Properties predicted by machine learning for possibly hypothetical materials (not simulated directly):

Formula  Symmetry  Theory  CBM effective mass [m_e]
Ca14Ti7Ag2S29O4  C2, no. 5  ML-r2SCAN  5
cesium titanium chloride (Cs3TiCl6)  C2/c, no. 15  ML-r2SCAN+U+rVV10  14
K4Au2SbP  Amm2, no. 38  ML-r2SCAN+rVV10  0.4
potassium gadolinium hafnium oxide (KGdHfO4)  Cmcm, no. 63  ML-r2SCAN+U  0.9